Estimates, from a fitted model

Columns: ML-estimated energy gap [eV]; ML-estimated thermal conductivity κ [W/(m K)]; ML-estimated Young's modulus [GPa]; ML-estimated bulk modulus K [GPa]; ML-estimated linear thermal expansion coefficient [10⁻⁶/K]
Cd0.5925Sr0.1575In2.1Ag0.2Te4: 0.8 0.68 34.7 27.2 11.7
TlBi2S2Br3: 1.9 0.48 29.0 23.9 23.4
Mg2SbN3: 2.8 17 162 116 5.6
CeCaN2: 1.9 8 166 119 10.0
nickel dioxide: 1.0 61 136 75 9.4
AgBiZrSe4: 0.77 0.63 45.2 52 12.5
Li0.81Ag0.19InSe2: 1.9 2.2 42.1 36.5 11.5
As2NiSe3.8Ga0.2 (C2/m): 0.9 1.9 48.6 36.4 16.3
Hg3Bi2(OI4)2: 2.1 0.31 23.5 20.4 25.8
Dy2FeAs2Se9: 1.0 1.0 48.7 39.9 13.7
La1.3Gd0.7O3: 5.3 2.4 139 121 11.1
K3Tl0.64Cu7.36Se6: 1.0 1.0 38.8 37.4 31.2
Se4TaTl3: 1.8 0.34 19.6 22.2 20.7
Mn2.94Ni0.06O4: 2.0 4.1 137 162 9.1
Na2Ga3AgPd2Se8: 1.6 0.9 37.3 35.1 14.3
Hg0.25Pb0.75I (#139): 1.9 0.37 24.0 20.2 30.2
Ce2Cd0.9Cu0.1Se2O2: 1.9 1.9 86 73 11.1
MnGa6O4: 2.0 4.1 89 89 10.7
Rb3GeSe3: 2.5 0.71 23.4 17.5 27.7
Cr2Sb2S11: 1.2 1.9 39.4 21.5 15.0
RbNaSe: 2.7 1.3 28.3 21.5 32.1
Ba3CO5: 4.9 1.7 69 68 17.0
FeBi25S39: 1.0 0.8 47.7 36.3 15.7
CsNdTe3O8 (#148): 3.3 1.0 55 39.9 16.5
Mn0.98Ba0.02ZrO3: 3.7 3.4 189 163 8.5
AsGeTe: 0.9 2.1 49.7 31.2 13.4
ZnAs3: 0.9 2.7 83 53 9.8
Pb2.6Mn0.4S4: 1.1 0.69 43.5 38.5 17.0
gallium vanadate: 3.0 3.9 144 111 7.5
LiCaP: 2.3 5.1 98 51 16.0
CsCeMgSe3: 2.5 1.0 33.6 23.6 18.1
Ti6Ag2S13: 0.46 1.1 67 64 14.7